Estimates for ideal, clean interfaces

ML-r2SCAN+rVV10 gives Im-3m Ta(110) on top of Fm-3m CdO(100) (remark: this method failed a lab check: work of separation) a W_sep of 3.76 J/m^2.